Calculated results with some random noise added

sapphire (Al₂O₃), Hf_{Al}–Si_{Al} complex by approximate HSE06 -> binding energy (positive if they attract) (Hf_Al(-1) + Si_Al(-1) → Hf_Al–Si_Al(-2)) 2.71 eV
fcc Al [Fm3̄m, #225], nitrogen interstitial migration by approximate r²SCAN -> migration barrier (in all three dimensions) 1.08 eV
β-Ga₂O₃ [C2/m, #12], Zn_{Ga}–V_{O} complex by approximate HSE06 -> binding energy (positive if they attract) (Fermi level at mid-gap) 1.22 eV
β-Si3N4 [P63/m], B on Si's site next to interstitial H by approximate HSE06 -> binding energy (positive if they attract) (B_Si(-1) + H_i(-1) → B_Si–H_i(-2)) -0.15 eV
monoclinic HfO2 [P21/c], F on O's site by approximate HSE06 -> transition level above valence band (0/-1) 5.3 eV
diamond cubic Si [Fd3̄m, #227], P_{Si}–S_{Si} complex by approximate HSE06 -> binding energy (positive if they attract) (between neutral defects) 1.42 eV
zinc-blende GaP [F4̄3m, #216], indium interstitial migration, q = +1 by approximate HSE06 -> migration barrier (in all three dimensions) 1.39 eV
h-BN [P63/mmc], Al on B's site next to B on N's site by approximate HSE06 -> binding energy (positive if they attract) (Al_B(0) + B_N(-1) → Al_B–B_N(-1)) 0.84 eV
rock-salt MgO, Al_{Mg}–B_{Mg} complex by approximate HSE06 (remark: Al_Mg–B_Mg can rearrange into a lower defect) -> transition level below conduction band (+2/+1) 1.24 eV
monoclinic HfZrO₄ [Pc, #7], C_{O}–La_{Zr} complex, atomically ordered alloy by approximate HSE06 (remark: the host may rearrange around C_O–La_Zr(+3)) -> transition level above valence band (+3/+1) 3.65 eV
zinc-blende SiGe, Sn_{Ge}–V_{Si} complex, atomically ordered alloy by approximate HSE06 -> transition level above valence band (0/-1) 0.21 eV
monoclinic InGaZnO₄ [P2/m, #10], N_{O}–V_{Zn} complex, atomically ordered alloy by approximate HSE06 (remark: N_O–v_Zn(+2) can rearrange into a lower defect; the host may rearrange around N_O–v_Zn(+2); N_O–v_Zn can rearrange into a lower defect; N_O(+4) may not be converged) -> binding energy (positive if they attract) (N_O(+4) + v_Zn(-2) → N_O–v_Zn(+2)) 4.53 eV
ZrN [Fm-3m], H migration by the interstitial mechanism, rock-salt by approximate r²SCAN -> migration barrier (in all three dimensions) 1 eV
cubic Y₂O₃ [Ia3̄, #206], Si_{Y}–Zr_{Y} complex by approximate HSE06 -> binding energy (positive if they attract) (Fermi level at mid-gap) -0.14 eV
bulk 2H-MoS₂ [P6₃/mmc, #194], zirconium interstitial migration, q = +2, unpaired electrons: 2 by approximate r²SCAN (remark: r2SCAN's barrier changed by -0.22 eV from the smaller supercell to the larger, so it may not be converged in the cell's size; The lowest form's or the saddle's largest moves, in the smaller cell and then in HSE06, add up to over 0.8 Å, so HSE06's value is less sure) -> migration barrier (within the (0 0 1) plane) 1.57 eV
2H-WS2 [P63/mmc], C on S's site next to Nb on W's site by approximate HSE06 -> binding energy (positive if they attract) (C_S(-1) + Nb_W(-1) → C_S–Nb_W(-2)) -1.13 eV
bromellite (BeO), Li_{Be}–V_{O} complex by approximate HSE06 -> binding energy (positive if they attract) (between neutral defects) 4.43 eV
bixbyite Sc₂O₃ [Ia3̄, #206], cobalt interstitial migration, q = +1, unpaired electrons: 2 by approximate HSE06 -> migration barrier (in all three dimensions) 1.35 eV
alpha-quartz SiO₂, S_{O}–Fᵢ complex by approximate HSE06 (remark: F_i can rearrange into a lower defect) -> binding energy (positive if they attract) (Fermi level at the conduction band's bottom) 0.07 eV
bcc Mo [Im3̄m, #229], boron interstitial migration by approximate r²SCAN -> migration barrier (in all three dimensions) 1.05 eV
hexagonal La₂O₃ [P3̄m1, #164], germanium–vacancy pair moving on the lanthanum sublattice, q = -2 by approximate HSE06 (remark: The lowest form's or the saddle's largest moves, in the smaller cell and then in HSE06, add up to over 0.8 Å, so HSE06's value is less sure) -> migration barrier (within the (0 0 1) plane) 2.2 eV
m-ZrO₂, C_{O}–V_{O} complex by approximate HSE06 (remark: C_O–v_O(+8) is lower with its parts further apart; the host may rearrange around C_O–v_O(+8); C_O–v_O(+8) may not be converged; C_O(+6) may not be converged) -> binding energy (positive if they attract) (C_O(+6) + v_O(+2) → C_O–v_O(+8)) -1.79 eV
GaSb [F-43m], B migration by the interstitial mechanism, zinc-blende, charge +1 by approximate r²SCAN -> migration barrier (in all three dimensions) 1.09 eV
zincite (ZnO), Ga_{Zn}–In_{Zn} complex by approximate HSE06 -> binding energy (positive if they attract) (between neutral defects) -0.15 eV